Estimates from a network trained on simulations for real and hypothetical materials (not calculations):

According to ML-r²SCAN, Pt3Tc on amorphous ZrO2 (remark: a learned potential made the glass; this method failed a lab check) has an effective metal work function of 4.83 eV. According to ML-r²SCAN, crystalline W3AlN4 on amorphous Al2O3 with 7 O/nm² between them (remark: a learned potential made the glass; this method failed a lab check) has an effective metal work function of 5.20 eV. At the ML-r²SCAN level, amorphous HfSiO4 with a largely disordered PdRe metal gate (remark: a learned potential made the glass; this method failed a lab check) shows an effective metal work function of 4.74 eV. According to ML-r²SCAN, amorphous Al2O3 with a CoMn metal gate (remark: a learned potential made the glass; this method failed a lab check) has an effective metal work function of 4.32 eV. At the ML-r²SCAN level, amorphous ZrO2 with a BeAl metal gate (remark: a learned potential made the glass; this method failed a lab check) shows an effective metal work function of 3.66 eV. According to ML-r²SCAN, amorphous HfO2 with a largely disordered PbSr metal gate (remark: a learned potential made the glass; this method failed a lab check) has an effective metal work function of 3.34 eV. At the ML-r²SCAN level, amorphous ZrO2 with a crystalline NbMgN2 metal gate (remark: a learned potential made the glass; this method failed a lab check) shows an effective metal work function of 3.61 eV. At the ML-r²SCAN level, amorphous HfO2 with a crystalline W3Zn metal gate (remark: a learned potential made the glass; this method failed a lab check) shows an effective metal work function of 3.98 eV. According to ML-r²SCAN, amorphous Al2O3 with an Y3Cd metal gate (remark: a learned potential made the glass; this method failed a lab check) has an effective metal work function of 3.42 eV. According to ML-r²SCAN, Ir3Sc on amorphous ZrO2 with 2 O/nm² between them (remark: a learned potential made the glass; this method failed a lab check) has an effective metal work function of 4.37 eV. At the ML-r²SCAN level, Mg3Ti on amorphous Al2O3 (remark: a learned potential made the glass; this method failed a lab check) shows an effective metal work function of 3.39 eV. According to ML-r²SCAN, amorphous Al2O3 with a crystalline MgZrN2 metal gate, with 4.5 interfacial O atoms per nm² (remark: a learned potential made the glass; this method failed a lab check) has an effective metal work function of 4.38 eV. At the ML-r²SCAN level, amorphous SiO2 with an AgIn metal gate (remark: a learned potential made the glass; this method failed a lab check) shows an effective metal work function of 4.00 eV. According to ML-r²SCAN, amorphous HfSiO4 with a crystalline CuIr metal gate, with 4.5 interfacial O atoms per nm² (remark: a learned potential made the glass; this method failed a lab check) has an effective metal work function of 5.92 eV. According to ML-r²SCAN, amorphous HfO2 with an InNi metal gate (remark: a learned potential made the glass; this method failed a lab check) has an effective metal work function of 4.01 eV. At the ML-r²SCAN level, AlSc on amorphous HfO2 (remark: a learned potential made the glass; this method failed a lab check) shows an effective metal work function of 3.39 eV.